{"compound": "Cmcm ZrSi(010) on top of P4₂/mnm TiO₂(101)", "method": "ML-r2SCAN+rVV10", "remark": "this method failed a lab check", "work of separation [J/m²]": 1.6}